# Output of a DFT surrogate (not calculations)

Q: What does ML-r2SCAN give for Fe$_2$OsC (No. 194)?
A: The plasma frequency ω$_p$ is 3.6 eV.

Task: estimate the ML-r2SCAN result for Sm$_2$Zn$_{17}$ (No. 194).
Answer: plasma frequency ω$_p$ 4.0 eV

Q: What does ML-r2SCAN give for Y$_3$Pd$_7$Au$_2$ (No. 166)?
A: The plasma frequency ω$_p$ is 3.1 eV.

Q: What does ML-r2SCAN give for TaCdGe$_2$C (No. 123)?
A: The plasma frequency ω$_p$ is 5.1 eV.

Q: What does ML-r2SCAN give for La9In3GaGe7Au7 (P-3m1)?
A: The plasma frequency ω$_p$ is 1.9 eV.

Q: What does ML-r2SCAN give for Eu$_2$Pd$_2$Al (No. 43)?
A: The plasma frequency ω$_p$ is 2.2 eV.

Task: estimate the ML-r2SCAN result for Co$_{13}$Ru$_3$ (No. 38).
Answer: plasma frequency ω$_p$ 4.2 eV

Q: What does ML-r2SCAN give for LaYSiNi$_4$Ge$_3$ (No. 115)?
A: The plasma frequency ω$_p$ is 4.5 eV.

Q: What does ML-r2SCAN give for Zr$_2$PdAl$_2$ (No. 127)?
A: The plasma frequency ω$_p$ is 2.2 eV.

Task: estimate the ML-r2SCAN result for BaY2Mg11Zn4Bi2 (Pmmm).
Answer: plasma frequency ω$_p$ 3.4 eV

Q: What does ML-r2SCAN give for Cs$_3$Pb$_4$Cl$_{12}$ (No. 229)?
A: The plasma frequency ω$_p$ is 1.8 eV.

Q: What does ML-r2SCAN give for ScPt$_2$Si$_3$ (No. 12)?
A: The plasma frequency ω$_p$ is 3.3 eV.

Task: estimate the ML-r2SCAN result for TiMn$_2$ Laves phase.
Answer: plasma frequency ω$_p$ 1.9 eV

Q: What does ML-r2SCAN give for CaPt2AlSn (P4/nmm)?
A: The plasma frequency ω$_p$ is 4.8 eV.

Q: What does ML-r2SCAN give for CoAu$_3$Al$_6$ (No. 156)?
A: The plasma frequency ω$_p$ is 4.7 eV.

Q: What does ML-r2SCAN give for Cu$_7$Ga (No. 225)?
A: The plasma frequency ω$_p$ is 7.6 eV.